Machine-learning estimates, not calculations

MAX-phase V₂GaC (0001) deposited on cubic Mo₃Ga (100)
functional: ML-predicted r2SCAN+rVV10
ideal work of separation: 5.16 J/m²

bct In (001) deposited on hexagonal MoP (101̄1)
functional: ML-predicted r2SCAN+rVV10
ideal work of separation: 2.33 J/m²

orthorhombic Y₃Ge₄ (001) deposited on tetragonal CuAlSe₂ (110)
functional: ML-predicted r2SCAN+rVV10
remark: this method failed a lab check: work of separation
ideal work of separation: 1.58 J/m²

Ni (111)–KMgF₃ (110) (cubic perovskite structure) interface
functional: ML-predicted r2SCAN+rVV10
remark: this method failed a lab check: a work of adhesion's change between two substrates
ideal work of separation: 0.57 J/m²

cubic BaZrO₃ (110) deposited on 1:2 ordered perovskite Ba₃MgNb₂O₉ (112̄0)
functional: ML-predicted r2SCAN+rVV10
ideal work of separation: 2.36 J/m²

cubic ZnTe (110) deposited on hexagonal Sc₂O₂S (0001)
functional: ML-predicted r2SCAN+rVV10
ideal work of separation: 0.22 J/m²

monoclinic NbTe₂ (201̄) deposited on tetragonal TiAl₃ (101)
functional: ML-predicted r2SCAN+rVV10
ideal work of separation: 1.39 J/m²

hexagonal NbSe₂ (0001) deposited on tetragonal YSi₂ (101)
functional: ML-predicted r2SCAN+rVV10
ideal work of separation: 1.34 J/m²

Pm-3m CsBr(110) on I4/mmm CsAuCl3(112)
functional: ML-predicted r2SCAN+rVV10
ideal work of separation: 0.19 J/m²

orthorhombic K₂S₃ (100) deposited on cubic C (110)
functional: ML-predicted r2SCAN+rVV10
ideal work of separation: 1.25 J/m²

Pm-3m MgAg(100) on Cmcm Pd3S(110)
functional: ML-predicted r2SCAN+rVV10
ideal work of separation: 3.16 J/m²

P-62m Pd2Ge(10-10) on I4/mcm TiSb2(101)
functional: ML-predicted r2SCAN+rVV10
ideal work of separation: 2.15 J/m²

L12 NbRh₃ (100) deposited on cubic BaO (100)
functional: ML-predicted r2SCAN+rVV10
remark: this method failed a lab check: work of separation
ideal work of separation: 2.35 J/m²

P63/mmc Ti(0001) on I-42d CuPN2(110)
functional: ML-predicted r2SCAN+rVV10
remark: this method failed a lab check: work of separation
ideal work of separation: 4.67 J/m²

hexagonal Hf (101̄1) deposited on α-Ti₃SiC₂ (101̄2)
functional: ML-predicted r2SCAN+rVV10
ideal work of separation: 4.04 J/m²

hexagonal WS₂ (0001) deposited on corundum-type Cr₂O₃ (011̄2)
functional: ML-predicted r2SCAN+rVV10
ideal work of separation: 0.43 J/m²

hexagonal CaAgAs (0001) deposited on rhombohedral RbLaS₂ (0001)
functional: ML-predicted r2SCAN+rVV10
ideal work of separation: 0.82 J/m²

stannite-type Cu₂CdGeTe₄ (001) deposited on marcasite-type OsSb₂ (010)
functional: ML-predicted r2SCAN+rVV10
ideal work of separation: 0.68 J/m²

monoclinic Sr₂B₂O₅ (001) deposited on hexagonal LiO (112̄0)
functional: ML-predicted r2SCAN+rVV10
ideal work of separation: 1.5 J/m²

cubic Ir (110) deposited on hexagonal Sc₅Si₃ (101̄0)
functional: ML-predicted r2SCAN+rVV10
ideal work of separation: 5.33 J/m²

P213 RhSi(100) on P63/mmc TiSe(10-10)
functional: ML-predicted r2SCAN+rVV10
ideal work of separation: 1.4 J/m²

Ti (0001)–Si₃N₄ (101̄0) (β-silicon nitride structure) interface
functional: ML-predicted r2SCAN+rVV10
remark: this method failed its lab check
ideal work of separation: 3.96 J/m²

rock-salt ThGe (100) deposited on tetragonal Sr₂ZnN₂ (001)
functional: ML-predicted r2SCAN+rVV10
remark: this method failed a lab check: work of separation
ideal work of separation: 0.84 J/m²

hexagonal Pt₂B (101̄0) deposited on hexagonal WN (101̄0)
functional: ML-predicted r2SCAN+rVV10
ideal work of separation: 1.81 J/m²

B2 SmRh (100) deposited on TiSi₂ (010) [Cmcm]
functional: ML-predicted r2SCAN+rVV10
ideal work of separation: 5.24 J/m²

MgCu2-type YPt₂ (111) deposited on face-centered cubic Au (111)
functional: ML-predicted r2SCAN+rVV10
ideal work of separation: 3.08 J/m²

hexagonal Cr₂AlC (0001) deposited on monoclinic ScNbO₄ (110)
functional: ML-predicted r2SCAN+rVV10
remark: this method failed a lab check: work of separation
ideal work of separation: 1.99 J/m²

rhombohedral PdCoO₂ (011̄5) deposited on cubic RuAl (110)
functional: ML-predicted r2SCAN+rVV10
ideal work of separation: 3 J/m²

body-centered cubic Li (110) deposited on hexagonal Cr₂AlC (101̄0)
functional: ML-predicted r2SCAN+rVV10
ideal work of separation: 2.01 J/m²

fcc Cu (111) deposited on monoclinic Ti₈Se₃ (201̄)
functional: ML-predicted r2SCAN+rVV10
ideal work of separation: 3.56 J/m²

P63/mmc Mg(10-10) on P63mc PbI2(0001) [4H polytype]
functional: ML-predicted r2SCAN+rVV10
remark: this method failed a lab check: work of separation
ideal work of separation: 0.2 J/m²

cubic Pd₃Sn (100) deposited on cubic BaO (100)
functional: ML-predicted r2SCAN+rVV10
remark: this method failed a lab check: work of separation
ideal work of separation: 1.15 J/m²